Machine-learning estimates for materials that may not exist

crystal; space group; theory; total infrared intensity [km/mol]
Ba4TeSe2S; Imma; ML-r²SCAN+rVV10 and r²SCAN; 1763
RbVMo2O8; P-3m1; ML-r²SCAN+U and HSE06; 11434
KGa(SO4)2; C2/m; ML-DFT (r2SCAN); 7604
TlCrO4F; C2/m; ML-DFT (r2SCAN); 4472
Ag2MgSiO4; I-42m; ML-r²SCAN+rVV10 and r²SCAN; 4565
GdInF6; R-3; ML-r²SCAN+U and HSE06; 2182
MgZnS2; R3m; ML-DFT (r2SCAN); 1332
Na3SeO3F3; R3; ML-DFT (r2SCAN); 2588
AsH; P-3m1; ML-r²SCAN+rVV10 and r²SCAN; 185
YSc2In3S6; C2/m; ML-r²SCAN+rVV10 and r²SCAN; 7726
Hg7I2F12; P-43m; ML-r²SCAN and HSE06; 4945
AuAlSb2S6; C2; ML-r²SCAN+rVV10 and r²SCAN; 3625
Li2BeI4; Pnma; ML-r²SCAN+rVV10 and r²SCAN; 2156
InHo3Se6; P2_1/m; ML-DFT (r2SCAN); 2969
ScOF; P4_12_12; ML-DFT (r2SCAN); 2323
Ag2Al2Te3S; C2; ML-DFT (r2SCAN); 2285